Surrogate-model predictions

P$\bar{3}$m1 MgI$_{2}$ (0001)/R$\bar{3}$m KLaTe$_{2}$ (0001) stack by ML-r2SCAN+rVV10 -> separation work 0.13 J/m2
P6$_{3}$/mmc AlTi$_{4}$N$_{3}$ (0001)/Pnma LaBO$_{3}$ (101) stack by ML-r2SCAN+rVV10 (remark: this method failed a lab check: work of separation) -> separation work 1.48 J/m2
Ti (0001)/B-terminated HfB$_{2}$ (0001) (aluminium diboride type) by ML-r2SCAN+rVV10 (remark: this method has passed no lab check, and failed one on pairs that react) -> ideal work of separation (W$_{sep}$) 6.85 J/m2
P63/mmc Tc(10-11) on Cmcm ScGe(111) by ML-r2SCAN+rVV10 -> separation work 3.7 J/m2
P6$_{3}$/mmc V$_{2}$AlC (0001)/Fm$\bar{3}$m Ca (111) stack by ML-r2SCAN+rVV10 -> separation work 2.35 J/m2
Fm$\bar{3}$m Ac (111)/Fm$\bar{3}$m Co$_{2}$FeAl (110) stack by ML-r2SCAN+rVV10 -> separation work 2.75 J/m2
I4$_{1}$/amd Mo$_{2}$N (100)/Cmce CoGe$_{2}$ (201) stack by ML-r2SCAN+rVV10 -> separation work 2.74 J/m2
I4/m Ti$_{5}$Te$_{4}$ (110)/P4$_{2}$/mnm MnF$_{2}$ (110) stack by ML-r2SCAN+rVV10 (remark: this method failed a lab check: work of separation) -> separation work 0.67 J/m2
Pm$\bar{3}$m SrMg (110)/P6$_{3}$/mmc MnTe (0001) stack by ML-r2SCAN+rVV10 (remark: this method failed a lab check: work of separation) -> separation work 1.11 J/m2
Fm-3m Ca(111) on C2/m Nb2Se(001) by ML-r2SCAN+rVV10 -> separation work 1.35 J/m2
Fm$\bar{3}$m NaCl (100)/I$\bar{4}$m2 KGa$_{3}$ (112) stack by ML-r2SCAN+rVV10 -> separation work 0.28 J/m2
P$\bar{3}$m1 AgScSe$_{2}$ (10$\bar{1}$0)/I4$_{1}$/a CaZnF$_{4}$ (112) stack by ML-r2SCAN+rVV10 -> separation work 1.16 J/m2
I4/mmm Na$_{4}$OI$_{2}$ (001)/Fm$\bar{3}$m LiBr (110) stack by ML-r2SCAN+rVV10 -> separation work 0.19 J/m2
Pm$\bar{3}$m YPt$_{3}$ (100)/Pm$\bar{3}$m SrTl (100) stack by ML-r2SCAN+rVV10 -> separation work 3.25 J/m2
CuAu (101)/Sc-terminated ScB$_{2}$ (11$\bar{2}$1) (aluminium diboride type) by ML-r2SCAN+rVV10 (remark: this method has passed no lab check, and failed one on pairs that react) -> ideal work of separation (W$_{sep}$) 2.38 J/m2
Fm$\bar{3}$m Pb (110)/I4/mcm W$_{5}$Si$_{3}$ (110) stack by ML-r2SCAN+rVV10 -> separation work 2.09 J/m2